# Learned estimates of DFT results for known or invented materials (not first-principles results)

With ML-r2SCAN+rVV10, we obtain for PAs$_{2}$ (#98) (at 300 K) a κ$_{lat}$ without phonon-isotope scattering of 6.2 W m⁻¹ K⁻¹. With ML-r2SCAN+U, we obtain for Fe$_{5}$Sb$_{12}$P$_{6}$O$_{54}$ (#65) (at 300 K) a κ$_{lat}$ without phonon-isotope scattering of 12.2 W m⁻¹ K⁻¹. With ML-r2SCAN+rVV10, we obtain for NdTeCl (#129) (at 300 K) a κ$_{lat}$ without phonon-isotope scattering of 4.3 W m⁻¹ K⁻¹. With ML-r2SCAN+U, we obtain for BiMnInO6 (P-31c) (at 300 K) a κ$_{lat}$ without phonon-isotope scattering of 11.2 W m⁻¹ K⁻¹. Calculations on K$_{2}$PbO$_{3}$ (potassium lead oxide) (#15) (temperature: 300) with ML-DFT (r2SCAN) yield an isotropic average of the lattice thermal conductivity tensor at 300 K without isotopic disorder (phonon Boltzmann equation, r2SCAN meta-GGA) of 1.62 W m⁻¹ K⁻¹. With ML-DFT (r2SCAN), we obtain for NiScO$_{2}$ (nickel scandium oxide) (#12) (temperature: 300) an isotropic average of the lattice thermal conductivity tensor at 300 K without isotopic disorder (phonon Boltzmann equation, r2SCAN meta-GGA) of 16.2 W m⁻¹ K⁻¹. Calculations on CuPoSi$_{2}$O$_{6}$ (#14) (at 300 K) with ML-r2SCAN+U yield a κ$_{lat}$ without phonon-isotope scattering of 2.35 W m⁻¹ K⁻¹. With ML-DFT (r2SCAN), we obtain for CuBeGaSe$_{3}$ (copper beryllium gallium selenide) (#122) (temperature: 300) an isotropic average of the lattice thermal conductivity tensor at 300 K without isotopic disorder (phonon Boltzmann equation, r2SCAN meta-GGA) of 10.4 W m⁻¹ K⁻¹. Calculations on Na$_{2}$Sm$_{2}$IrN$_{7}$ (sodium samarium iridium nitride) (#150) (at 300 K) with ML-DFT (r2SCAN) yield a κ$_{lat}$ without phonon-isotope scattering of 1.88 W m⁻¹ K⁻¹. With ML-DFT (r2SCAN), we obtain for PbHf$_{15}$O$_{32}$ (lead hafnium oxide) (#229) (at 300 K) a κ$_{lat}$ without phonon-isotope scattering of 5.4 W m⁻¹ K⁻¹. With ML-DFT (r2SCAN), we obtain for Cr12Rh4Se3S21 (R-3) (temperature: 300) an isotropic average of the lattice thermal conductivity tensor at 300 K without isotopic disorder (phonon Boltzmann equation, r2SCAN meta-GGA) of 8.3 W m⁻¹ K⁻¹. With ML-DFT (r2SCAN), we obtain for AlFe$_{3}$HO$_{5}$ (#12) (temperature: 300) an isotropic average of the lattice thermal conductivity tensor at 300 K without isotopic disorder (phonon Boltzmann equation, r2SCAN meta-GGA) of 10.2 W m⁻¹ K⁻¹. Calculations on Ga$_{3}$SbSeS$_{2}$ (#8) (at 300 K) with ML-r2SCAN+rVV10 yield a κ$_{lat}$ without phonon-isotope scattering of 7.5 W m⁻¹ K⁻¹. Calculations on PbZrO4 (I41/a) (temperature: 300) with ML-DFT (r2SCAN) yield an isotropic average of the lattice thermal conductivity tensor at 300 K without isotopic disorder (phonon Boltzmann equation, r2SCAN meta-GGA) of 2.67 W m⁻¹ K⁻¹. With ML-r2SCAN+U, we obtain for SrNb$_{4}$VO$_{12}$ (strontium niobium vanadium oxide) (#1) (at 300 K) a κ$_{lat}$ without phonon-isotope scattering of 2.41 W m⁻¹ K⁻¹. Calculations on ScNbO4 (Cmc21) (at 300 K) with ML-DFT (r2SCAN) yield a κ$_{lat}$ without phonon-isotope scattering of 5.7 W m⁻¹ K⁻¹. With ML-DFT (r2SCAN), we obtain for Na2TaNbO4 (P-6m2) (temperature: 300) an isotropic average of the lattice thermal conductivity tensor at 300 K without isotopic disorder (phonon Boltzmann equation, r2SCAN meta-GGA) of 33 W m⁻¹ K⁻¹. Calculations on triclinic Tm4KSi2Sb3S16 (P-1, #2) (temperature: 300) with ML-DFT (r2SCAN) yield an isotropic average of the lattice thermal conductivity tensor at 300 K without isotopic disorder (phonon Boltzmann equation, r2SCAN meta-GGA) of 0.67 W m⁻¹ K⁻¹. Calculations on LiAlSi2C3 (P63/mmc) with ML-DFT (r2SCAN) yield an isotropic average of the lattice thermal conductivity tensor at 300 K without isotopic disorder (phonon Boltzmann equation, r2SCAN meta-GGA) of 39 W m⁻¹ K⁻¹. With ML-r2SCAN+U, we obtain for CsCoNi2Ir2C2O12 (C2/c) (at 300 K) a κ$_{lat}$ without phonon-isotope scattering of 3.9 W m⁻¹ K⁻¹. Calculations on Rb$_{2}$CoSe$_{2}$ (rubidium cobalt selenide) (#72) (at 300 K) with ML-r2SCAN+rVV10 yield a κ$_{lat}$ without phonon-isotope scattering of 1.13 W m⁻¹ K⁻¹. Calculations on Cs$_{6}$Zn$_{3}$Si$_{11}$P$_{6}$Os$_{6}$ (#14) (temperature: 300) with ML-DFT (r2SCAN) yield an isotropic average of the lattice thermal conductivity tensor at 300 K without isotopic disorder (phonon Boltzmann equation, r2SCAN meta-GGA) of 1.87 W m⁻¹ K⁻¹. Calculations on La$_{2}$CdPtO$_{6}$ (lanthanum cadmium platinum oxide) (#14) with ML-DFT (r2SCAN) yield an isotropic average of the lattice thermal conductivity tensor at 300 K without isotopic disorder (phonon Boltzmann equation, r2SCAN meta-GGA) of 3.5 W m⁻¹ K⁻¹. Calculations on OsAsP (#10) with ML-r2SCAN+rVV10 yield an isotropic average of the lattice thermal conductivity tensor at 300 K without isotopic disorder (phonon Boltzmann equation, r2SCAN meta-GGA) of 35 W m⁻¹ K⁻¹.